Estimated by a model fitted to DFT

## YSi (010)/BaAgP (11$\bar{2}$0)
estimated r2SCAN+rVV10 results
remark: this method failed a lab check: work of separation
interface separation energy: 1.37 J/m2

## Pd$_{2}$B (010)/Ta$_{3}$Al$_{2}$C (100)
estimated r2SCAN+rVV10 results
interface separation energy: 3.82 J/m2

## ZrSi$_{2}$ (010)/B$_{6}$O (01$\bar{1}$2)
estimated r2SCAN+rVV10 results
remark: this method failed a lab check: work of separation
interface separation energy: 3.76 J/m2

## P63/mmc Ti2AlN(0001) on Cmcm InI(111)
estimated r2SCAN+rVV10 results
remark: this method failed a lab check: work of separation
interface separation energy: 1.82 J/m2

## Mo$_{3}$Al$_{2}$C (110)/CuAlSe$_{2}$ (110)
estimated r2SCAN+rVV10 results
remark: this method failed a lab check: work of separation
interface separation energy: 1.86 J/m2

## C2/m NbSb2(20-1) on Pm-3m LaMg(100)
estimated r2SCAN+rVV10 results
interface separation energy: 2.21 J/m2

## Fe$_{3}$Si (110)/SiGe (110)
estimated r2SCAN+rVV10 results
remark: this method failed a lab check: work of separation
interface separation energy: 2.74 J/m2

## Fm-3m TiC(100) on I-42d CuAlSe2(110)
estimated r2SCAN+rVV10 results
remark: this method failed a lab check: work of separation
interface separation energy: 0.94 J/m2

## Re (0001)/TiO (201)
estimated r2SCAN+rVV10 results
interface separation energy: 3.25 J/m2

## Ni (110)/CaF$_{2}$ (111)
estimated r2SCAN+rVV10 results
remark: this method failed a lab check: work of separation
interface separation energy: 0.84 J/m2

## SrSi$_{6}$N$_{8}$ (100)/RbCl (100)
estimated r2SCAN+rVV10 results
interface separation energy: 0.85 J/m2

## P4/mmm FeNi(001) on R-3c NaNO3(0001)
estimated r2SCAN+rVV10 results
remark: this method failed a lab check: work of separation
interface separation energy: 2.06 J/m2

## NaH (100)/K$_{2}$PdCl$_{4}$ (001)
estimated r2SCAN+rVV10 results
interface separation energy: 0.26 J/m2

## I4/mcm Hf2Ge(112) on Pnnm InS(010)
estimated r2SCAN+rVV10 results
remark: this method failed a lab check: work of separation
interface separation energy: 2.84 J/m2

## Fm-3m PtIn2(110) on Im-3m V(110)
estimated r2SCAN+rVV10 results
interface separation energy: 3.22 J/m2

## LaRh$_{2}$ (100)/ZrGe$_{2}$ (010)
estimated r2SCAN+rVV10 results
interface separation energy: 3.63 J/m2

## Mg$_{2}$Ge (110)/CaHCl (001)
estimated r2SCAN+rVV10 results
interface separation energy: 0.23 J/m2

## interface between Zn (0001) and ζ-Fe2N-type Mo$_{2}$C (101)
estimated r2SCAN+rVV10 results
remark: this method has passed no lab check, and failed one on pairs that react
work of interfacial separation per unit area: 2.67 J/m2

## Sr (10$\bar{1}$1)/Ni$_{5}$Ge$_{3}$ (110)
estimated r2SCAN+rVV10 results
interface separation energy: 2.14 J/m2

## Fm-3m Li2Te(111) on P-3m1 SrZn2P2(0001)
estimated r2SCAN+rVV10 results
interface separation energy: 0.55 J/m2

## interface between Na (110) and rutile-type ZnF$_{2}$ (100)
estimated r2SCAN+rVV10 results
remark: this method has passed no lab check, and failed one on pairs that react
work of interfacial separation per unit area: 1.13 J/m2

## Pm-3m ZrRu(100) on I-43d Cu15Si4(110)
estimated r2SCAN+rVV10 results
interface separation energy: 3.94 J/m2

## TaP (101)/hexagonal NbN (10$\bar{1}$0)
estimated r2SCAN+rVV10 results
interface separation energy: 1.85 J/m2

## Cu$_{2}$S (101)/LaCuO$_{2}$ (01$\bar{1}$2)
estimated r2SCAN+rVV10 results
interface separation energy: 0.69 J/m2

## Pnma LaRhO3(100) on R-3 CaSnO3(10-14)
estimated r2SCAN+rVV10 results
interface separation energy: 2.23 J/m2

## ZrSi (001)/TiAl (101)
estimated r2SCAN+rVV10 results
interface separation energy: 3.29 J/m2

## fcc Co (100)/PdHg (101)
estimated r2SCAN+rVV10 results
interface separation energy: 2.94 J/m2

## YP (100)/MgSb$_{2}$O$_{6}$ (100)
estimated r2SCAN+rVV10 results
remark: this method failed a lab check: work of separation
interface separation energy: 1.35 J/m2

## MgB$_{2}$ (0001)/SrSe (100)
estimated r2SCAN+rVV10 results
remark: this method failed a lab check: work of separation
interface separation energy: 0.85 J/m2

## LaPd$_{3}$ (100)/NiAl (110)
estimated r2SCAN+rVV10 results
interface separation energy: 3.37 J/m2

## Ru (10$\bar{1}$0)/ScAlN$_{2}$ (010) [wurtzite (10-10)]
estimated r2SCAN+rVV10 results
remark: this method failed a lab check: work of separation
interface separation energy: 2.75 J/m2

## SrPd$_{2}$ (111)/Sr$_{4}$P$_{2}$O (001)
estimated r2SCAN+rVV10 results
remark: this method failed a lab check: work of separation
interface separation energy: 1.62 J/m2